Crystal	Space group	Method	Im ε_inter at ħω = 0.5 eV
Cu2Mo4GaGe	R-3m	ML-r2SCAN	46
SrY2GeAu2In3	Amm2	ML-r2SCAN	37.3
ScCu2Li9	I4_1/amd	ML-r2SCAN	110
LaPtIn2	Cmcm	ML-r2SCAN	43.4
SrMg4Zn9	Imm2	ML-r2SCAN	122
Zr3Ti3GeAs2	P-62m	ML-r2SCAN	41.2
Ba6AlGeB9W6	P23	ML-r2SCAN	32.7
MgNi2Sn	P4/mmm	ML-r2SCAN	17.4
SrAg8Bi3	P3m1	ML-r2SCAN	61
Sr2MgAl2	C2/m	ML-r2SCAN	50
Mn2BaPdN	P4/mmm	ML-r2SCAN	23.0
Sr2GaRu2	C2/m	ML-r2SCAN	26.1